Machine-learning estimates.

According to ML-r²SCAN, Zr3TaSe4 [P-43m, #215] has an imaginary part of the dielectric constant due to interband transitions at 0.75 eV of 20.